* ordered Mg₀.₂₅Hg₀.₂₅Zn₀.₅Se [I-42m, No. 121], Zn vacancy, in the growth that favours it most: ML-r2SCAN+rVV10 with HSE06 band edges (remark: further charges may be stable) formation energy with the Fermi level at midgap 1.47 eV
* Pt₃Se₂ [R32, No. 155]: ML-r²SCAN resistivity ρ at 300 K 18.1 micro-ohm cm
* tungsten disilicide (001) [I4/mmm]/manganese titanate (0001) [R-3] interface: ML-r2SCAN+rVV10 with HSE06 band edges (remark: this method failed a lab check) n-type Schottky barrier 1.12 eV
* GaMnP₂ [I-42d, No. 122]: ML-HSE estimated band gap 0.00 eV
* BaCu6Sn2Pt5Au7 [P4mm]: ML-r²SCAN ΔH_f -0.24 eV per atom
* tricalcium tungstate (010) [P2₁/c]/germanium(110) [Fd-3m], lattice match 2: ML-r2SCAN+rVV10 with HSE06 band edges valence band discontinuity ΔE_v (positive if higher in the film) -4.14 eV
* Ba6LaBAs2O14 [P-1]: ML-r²SCAN hole eff. mass 9.3 mₑ
* CuRhCoGe₂ [P4/nbm, No. 125]: ML-r2SCAN, quasi-harmonic to first order r²SCAN orientation-averaged coefficient of linear thermal expansion at 300 K 13.1 10⁻⁶/K